Neural-network predictions for materials that may not exist:

- Ca2Sc10Sn3As4 [Cc]: ML-r²SCAN resistivity times mean free path along best axis 37 ×10⁻¹⁶ Ω m²
- BaCuAl2 [R-3m]: ML-r²SCAN resistivity times mean free path along best axis 14 ×10⁻¹⁶ Ω m²
- BaMgZnGa [R3m]: ML-r2SCAN+rVV10 resistivity times mean free path along best axis 18 ×10⁻¹⁶ Ω m²
- SrLa3Co [I4/mmm]: ML-r²SCAN resistivity times mean free path along best axis 20 ×10⁻¹⁶ Ω m²
- SrLaCuGe3 [Fmmm]: ML-r²SCAN resistivity times mean free path along best axis 20 ×10⁻¹⁶ Ω m²
- Ba2Y3Ca7 [P2/m]: ML-r²SCAN resistivity times mean free path along best axis 45 ×10⁻¹⁶ Ω m²
- Zr6GeCu2 [P-6c2]: ML-r²SCAN resistivity times mean free path along best axis 12 ×10⁻¹⁶ Ω m²
- Pd8InP2 [Cmcm]: ML-r²SCAN resistivity times mean free path along best axis 14 ×10⁻¹⁶ Ω m²